# Machine-learning estimates for known or invented materials (not calculations)

* SrTe(100) on a CdP₂(110) substrate, fit 3: ML-r²SCAN+rVV10 with HSE06 band edges conduction offset (film less substrate) -0.2 eV
* K4VBr7 (C2/m): ML-r²SCAN+U+rVV10 shifted to the HSE06 gap direct absorption at 589 nm 0 per μm
* LiYS2 (R-3m): ML-DFT (r2SCAN) ionic permittivity 14
* Al₄Ru₁₁ (Pmn2₁, #31): ML-DFT (r2SCAN) elastic constant (C11) 431 GPa
* Ru3IrFe4 (Pmmm): ML-DFT (r2SCAN) formation energy with spin-orbit coupling 0.0 eV/atom
* Ta₂RhAl₃ (P6₃/mmc, #194): ML-DFT (r2SCAN) longitudinal sound speed 5.9 km/s
* La2ScCoGe2C (Cm): ML-DFT (r2SCAN) (remark: probably metallic, and in good metals electrons carry most of the heat) minimum lattice thermal conductivity 0.73 W/(m K)
* MgZr₂Ni₄Sb₈Rh₆Au₄ (P1̄, #2): ML-DFT (r2SCAN) interband ε2 (2 eV) 20
* NdCo3As2P2 (P3): ML-DFT (r2SCAN) elastic constant (C11) 255 GPa
* TlV₂Ga₃S₂O₁₄ (C2/m, #12): ML-r²SCAN+U formation energy with spin-orbit coupling -1.9 eV/atom
* W₃YRh₄ (I4/mmm, #139): ML-DFT (r2SCAN) reflectance (650 nm) 60 %
* Se₁₀H₁₇N₃PbS₂ (P1̄, #2): ML-r²SCAN+rVV10 electron density of states mass 1.3 m_e